Source of all values: a machine-learned model estimating the named method's output, not calculations or measurements. Some random noise has been added.

Entry for Mn on Ge's site next to Ru on Ge's site in diamond-cubic Ge (Fd-3m): ML-HSE06 binding energy Eb (> 0 is attractive) for neutral defects = 1.2 eV.
Property: sequential binding energy (energy with which the preformed neutral cluster holds one further neutral interstitial); system: a single Cr interstitial held at the N4V cluster in silicon-I; ML-HSE06 value: -0.06 eV.
For As on Ge's site next to interstitial Zn in diamond-cubic Ge (Fd-3m), the ML-HSE06 binding energy (neutral pair from neutral constituents, energy cost of separating the pair) is 0.1 eV.
The ML-HSE06 result for the binding energy (positive if they attract) (between neutral defects) of the Cu-Li pair (Cu_Ge–Li_Ge) in diamond-cubic Ge is about 1.2 eV.
When one Fe atom in an interstitial position trapped by a cluster of four S substituted next to a vacancy in germanium (remark: all defects neutral) is treated with ML-HSE06, the stepwise interstitial binding energy is about 1.85 eV.
We consider Al on Ge's site next to Sr on Si's site in zinc-blende SiGe (F-43m, an ordered alloy), for which the ML-HSE06 binding energy E_b (neutral pair from neutral constituents, > 0 is attractive) is about 1.20 eV.
Based on ML-HSE06, the incremental interstitial binding energy for S at an interstitial site added to a dopant-vacancy complex of composition Ga3V in diamond cubic Si (Fd-3m) (remark: all defects neutral) is estimated at 5.9 eV.
The capture energy (drop in energy on adding one neutral interstitial to the neutral cluster) for the B_i defect held at a vacancy decorated with four Zn on adjacent substitutional sites in diamond cubic Si (Fd-3m), according to ML-HSE06, is 2.3 eV.
